Estimates, from a fitted model

compound | ML-estimated band gap E_g [electronvolts]
Sr<sub>0.05</sub>Ba<sub>0.95</sub>Te<sub>3</sub>: 0.80
CuAs<sub>0.4</sub>P<sub>1.6</sub>: 1.33
Ce2Re2WO10: 1.39
Ga0.95Cd0.05Sb: 0.69
La<sub>2</sub>In<sub>4</sub>WO<sub>12</sub>: 3.43
Sr<sub>2.94</sub>Ca<sub>0.06</sub>Bi<sub>1.06</sub>N<sub>0.97</sub>O<sub>0.05</sub>: 0.89
In<sub>0.22</sub>Ga<sub>0.78</sub>P: 2.23
Ge<sub>0.94</sub>B<sub>0.06</sub>S: 1.75
HPbI<sub>0.96</sub>Br<sub>0.04</sub>O: 3.10
Ba<sub>2</sub>GeSe<sub>2</sub>S<sub>2</sub>: 2.67
Ge<sub>0.94</sub>In<sub>0.06</sub>O<sub>2</sub>: 4.57
Rb<sub>0.99</sub>Cs<sub>0.01</sub>F: 10.17
P21/c Bi0.92Sb0.08Br3: 2.54
Ho<sub>2</sub>S<sub>2.1</sub>Se<sub>0.9</sub>: 2.68
Ho<sub>1.99</sub>Er<sub>0.01</sub>HfS<sub>5</sub>: 1.47
MoS<sub>1.85</sub>Se<sub>0.15</sub> (#194): 1.80
SIr<sub>4</sub>Sn<sub>2</sub>Ge<sub>4</sub>: 0.68
Rb<sub>2</sub>BaTa<sub>2</sub>S<sub>11</sub>: 2.21
KLa<sub>2</sub>CuS<sub>4</sub>: 2.17
CsZrInCuF<sub>10</sub>: 3.95
Ba2YGaS5: 3.12
KCu<sub>3</sub>Ti<sub>0.97</sub>V<sub>0.03</sub>S<sub>4</sub>: 1.99
P-1 TbVTe3O: 0.27
CsLiMo<sub>0.98</sub>Ta<sub>0.02</sub>O<sub>4</sub>: 4.22
Ba<sub>0.08</sub>Pb<sub>1.92</sub>Ti<sub>4</sub>O<sub>9</sub>F<sub>2</sub>: 3.05
Ba<sub>9</sub>Gd<sub>6</sub>Cu<sub>6</sub>Se<sub>8</sub>O<sub>20</sub>: 1.51
NaLi<sub>1.8</sub>Rb<sub>1.2</sub>Mo<sub>2</sub>O<sub>8</sub>: 4.41
Ba<sub>6</sub>Sb<sub>3</sub>BiO<sub>12</sub>: 2.75
WSe<sub>1.33</sub>Te<sub>0.67</sub>: 1.34
Sb0.2Bi0.8SeI: 1.35
RbDyCdS<sub>3</sub>: 3.18
Cu<sub>5</sub>O<sub>15</sub>Ta<sub>4</sub>: 2.54